All values below are estimates from a machine-learned model of what the named method would give, not calculations or measurements. Some random noise has been added.

For Mg on the Ga sublattice in the first coordination shell of Co at an interstitial site in wurtzite GaN, we find the ML-estimated HSE06 binding energy (cost of moving the two defects far apart, all species neutral) to be 3.7 eV.
With the ML-estimated HSE06 functional, the binding energy for a defect pair in monolayer MoTe2 with Hf substituting for Te next to a single Li adatom (remark: all defects neutral) works out to about 1.5 eV.
With exchange and correlation described by ML-estimated HSE06, the binding energy for a pair of adjacent defects in Si (Fd-3m) comprising Pd occupying one Si site and Ti at an interstitial site (remark: all defects neutral) is 1.6 eV.
We report the ML-estimated r2SCAN+rVV10 relaxed interfacial work of separation for V(110) in contact with PbF2(111) (fluorite structure) across an interface containing Mn at a dose of 3.3e14 cm^-2 (remark: this method failed a lab check: a work of adhesion's change between two substrates) as about 1.70 J/m2.
Modelling the Ga-on-Si substitution adjacent to the La_Ge substitutional defect in SiGe with ML-estimated HSE06, one finds that the neutral-state binding energy is 1.1 eV.
Result for the B-on-Ge substitution immediately neighbouring Be on the Ge sublattice in SiGe, ordered as zinc blende (the real alloy is random), ML-estimated HSE06 level, pair binding energy (energy of the isolated neutral defects minus that of the neutral pair): 0.25 eV.
The ML-estimated r2SCAN+rVV10 value of the film-substrate work of separation (including relaxation, with the impurity remaining on the surface where it is more stable) for the Mo(110)/Si-ended CoSi(111) (FeSi structure) junction incorporating 8.0 N atoms per square nanometre (remark: this method has passed no lab check, and failed one on pairs that react) is about 3.02 J/m2.
Density functional theory with ML-estimated HSE06 puts the stepwise interstitial binding energy for the complex formed when an interstitial F atom joins the GaV complex in Ge (Fd-3m) (remark: all defects neutral) at 2.0 eV.
The ML-estimated HSE06 value of the neutral-pair binding energy for the 1NN complex of a single As atom replacing Mo with substitutional Be on the Te site in monolayer MoTe2 is 1.17 eV.
Question: For Ag(001) on WSi2(001) (molybdenum disilicide structure) with 1.1e15 atoms/cm² of O trapped beneath the film (remark: not checked against measurements), what is the relaxed separation work (lower of the values for leaving the impurity on the film or on the substrate) in ML-estimated r2SCAN? Answer: 0.1 J/m².
